Learned estimates of DFT results (not calculations).

| Crystal | Space group | Case | Functional | Formation energy of the unrelaxed defect [eV] |
|---|---|---|---|---|
| monoclinic Pd5As2 | No. 15 | neutral missing Pd atom, Pd-rich | ML-r2SCAN | 0.83 |